1. ML Bi₂Te₃ on a Pd (110) electrode: ML-r²SCAN+rVV10 work of separation without relaxation 2.6 J/m2